Surrogate-model predictions

monoclinic HfO2 in P21/c, B on Hf's site next to Sr on Hf's site by estimated hybrid DFT (HSE06) → pairing energy (isolated defects minus complex) for neutral pair from neutral constituents 2 eV
ZrSiO4 in I41/amd, Be on Zr's site next to Nb on Zr's site by ML-hybrid DFT (HSE06) → pairing energy (isolated defects minus complex) for (Be_{Zr}-Nb_{Zr})•• formed from Be_{Zr}• + Nb_{Zr}• -0.06 eV
theta-Al2O3, zinc incorporated on the aluminum sublattice paired with silicon incorporated on the aluminum sublattice (Zn_{Al}–Si_{Al}) by ML-estimated hybrid DFT (HSE06) → pairing energy (isolated defects minus complex) for EF at midgap 0.64 eV
cubic BAs, carbon interstitial paired with gallium incorporated on the boron sublattice (C_{i}–Ga_{B}) by ML-estimated hybrid DFT (HSE06) → pairing energy (isolated defects minus complex) for neutral pair from neutral constituents 0.23 eV
ZnSe, silicon incorporated on the selenium sublattice paired with gallium incorporated on the selenium sublattice (Si_{Se}–Ga_{Se}) by ML-estimated hybrid DFT (HSE06) (remark: shallow levels aren't counted) → (+/0) donor level below the conduction band 1.59 eV
wurtzite GaN in P63mc, Cd on Ga's site next to P on Ga's site by surrogate hybrid DFT (HSE06) → pairing energy (isolated defects minus complex) for (Cd_{Ga}-P_{Ga})• formed from Cd_{Ga}′ + P_{Ga}•• 1.18 eV
Ge in Fd-3m, O migration by the vacancy mechanism, diamond-cubic, on Ge's site, paired with a vacancy of Ge, charge -2 by ML-predicted DFT (r2SCAN) → migration barrier 1.57 eV
GaP, vacancy-assisted diffusion of substitutional niobium on gallium sites, singly negative by ML-hybrid DFT (HSE06) → migration barrier 2.31 eV
monoclinic ZrO2 in P21/c, Ba on Zr's site next to Ca on Zr's site by estimated hybrid DFT (HSE06) (remark: shallow levels aren't counted) → (+/0) donor level above the valence band 0.68 eV
fluorite-type CaF2, nitrogen diffusing interstitially, net charge 0 by ML-predicted hybrid DFT (HSE06) → migration barrier 0.67 eV
α-quartz SiO2, vacancy-assisted diffusion of substitutional nitrogen on oxygen sites, net charge 0 by estimated DFT (r2SCAN) → migration barrier 4.5 eV
HfZrO4 in Pc, No. 7, antimony incorporated on the hafnium sublattice paired with carbon incorporated on the oxygen sublattice (Sb_{Hf}–C_{O}), compositionally ordered alloy by ML-estimated hybrid DFT (HSE06) → pairing energy (isolated defects minus complex) for (C_{O}-Sb_{Hf})′′′ formed from C_{O}′′ + Sb_{Hf}′ 0.02 eV
anatase TiO2 in I41/amd, C on O's site next to interstitial Cr by estimated hybrid DFT (HSE06) → pairing energy (isolated defects minus complex) for (C_{O}-Cr_{i})•• formed from C_{O}• + Cr_{i}• 1.17 eV
Cu2O in Pn-3m, No. 224, manganese interstitial paired with antimony incorporated on the copper sublattice (Mn_{i}–Sb_{Cu}) by ML-estimated hybrid DFT (HSE06) → pairing energy (isolated defects minus complex) for (Sb_{Cu}-Mn_{i})• formed from Sb_{Cu}× + Mn_{i}• 0.71 eV
rhombohedral LaAlO3 in R-3c, No. 167, lutetium incorporated on the aluminum sublattice paired with hafnium incorporated on the lanthanum sublattice (Lu_{Al}–Hf_{La}) by ML-hybrid DFT (HSE06) → pairing energy (isolated defects minus complex) for EF at midgap 0.29 eV
diamond-cubic C, vacancy-assisted diffusion of substitutional chlorine on carbon sites, singly positive by estimated hybrid DFT (HSE06) → migration barrier 7.34 eV